Machine-learning estimates for possibly hypothetical materials (not simulated directly).

According to ML-r2SCAN+rVV10, the Sn(101)–BiOBr monolayer interface has a work of adhesion W_adh for rigid separation of 0.26 J/m^2.
At the ML-r²SCAN level, Ti4BeBi2 (I4/mcm, #140) shows a ρ(300 K) of 109 micro-ohm cm.
At the ML-r²SCAN level, a crystalline MoZrN2 electrode on a-HfO2, with 7 O/nm² at the interface (remark: a learned potential made the glass; this method failed a lab check) shows an effective work function of 4.84 eV.
At the ML-r2SCAN+rVV10 with HSE06 band edges level, Au(001) on AlPO4(10−12) (berlinite structure) shows an n-type barrier height of 3.31 eV.
According to ML-r²SCAN, BePd on Cd2SeTe(110) has an interfacial energy γ of 0.79 J/m^2.
At the ML-r2SCAN+rVV10 level, the (10-10) surface of FrNbS2 (P31m) shows an E_vac − E_VBM of 2.54 eV.
According to ML-r²SCAN, the (100) surface of Zr5RuRh4 (Cm) has a specific surface energy of 1.75 J/m^2.
At the ML-r²SCAN level, a (510)-oriented Rh2AuAl4 surface (C2/m, #12) shows an E_vac − EF of 4.60 eV.
According to ML-r2SCAN+U, Mn2GeO4 (R-3, #148) has a shear modulus of 24.8 GPa.
At the ML-r2SCAN with HSE06's shift level, amorphous Ta52Ti32Hf16 oxide (remark: a learned potential made the glass; this method failed a lab check) shows an estimated optical band gap (Tauc) of 4.35 eV.
According to ML-r²SCAN, MgRh2In (P4/mmm, #123) has a ħω_p of 5.43 eV.
At the ML-r²SCAN level, glassy germanium-arsenic-selenium (29 at.% Ge, 21 at.% As and 50 at.% Se) (remark: a learned potential made the glass) shows a static relative permittivity εr of 12.0.
At the ML-r2SCAN with hybrid band edges level, an a-Sc2Hf2O7/InAs gate stack (remark: a learned potential made the glass; this method failed a lab check) shows an electron barrier height of 3.40 eV.
At the ML-r²SCAN level, a (101)-oriented SrPd4P2 surface (P42/mnm, #136) shows a specific surface energy of 1.04 J/m^2.
According to ML-DD-RSH-CAM, H in an interstitial position in ordered In0.25Ga0.75N (Cm, #8) (remark: further charges may be stable) has an E(+/0) - E_VBM of 2.41 eV.
At the ML-r2SCAN+rVV10 level, In4Sb3Se (I-42m) shows an estimated electronic band gap of 0.00 eV.
According to ML-r²SCAN, glassy Al29.4Sr13.2O57.4 (remark: a learned potential made the glass) has a static relative permittivity εr of 9.6.
At the ML-r2SCAN+rVV10 level, glassy B19.5Si13.3Sr11.5O32.3N23.4 (remark: a learned potential made the glass) shows an energy of formation ΔEf of -2.13 eV atom⁻¹.
According to ML-HSE06 with spin–orbit coupling, the In0.8125Ga0.1875As0.875Sb0.125–InAs heterointerface on Zn0.125Cd0.875Se(001) (remark: this method failed a lab check) has a conduction band offset ΔEc (positive if lower in In0.8125Ga0.1875As0.875Sb0.125) of -0.04 eV.
At the ML-HSE06 level, Fr2RbGdF6 (Fm-3m, #225) shows an estimated electronic band gap of 7.64 eV.
At the ML-r²SCAN level, a (110)-oriented Y2Ag2Sn surface (P4/mbm, #127) shows an E_vac − EF of 3.94 eV.
According to ML-HSE06, a (010)-oriented GaCrSe3 surface (Cmc21, #36) (from the bulk band edges) has an E_vac − E_VBM of 6.08 eV.
According to ML-r2SCAN+rVV10 with HSE06 band edges, Mo(110) on SrF2(110) (fluorite structure) has an n-type barrier height of 3.02 eV.
At the ML-r²SCAN level, the MoNi3–InAs(100) interface shows an interfacial energy γ of 0.83 J/m^2.